Formula	Functional	Remark	Result
Li2Te(110) on a Ho2O3(110) substrate	ML-r2SCAN+rVV10 with HSE06 band edges	4f levels left out	valence band step from Ho2O3 to Li2Te 2.27 eV
I-42d CuGaS2(110) on P63/mmc CuScO2(11-22)	ML-r2SCAN+rVV10 with HSE06 band edges	-	valence band step from CuScO2 to CuGaS2 0.52 eV
cubic C(111) on a CsAu(110) substrate	ML-r2SCAN+rVV10 with HSE06 band edges	-	valence band step from CsAu to C -1.02 eV
GaP(100) on a Ga4GeO8(001) substrate	ML-r2SCAN+rVV10 with HSE06 band edges	-	valence band step from Ga4GeO8 to GaP 3.05 eV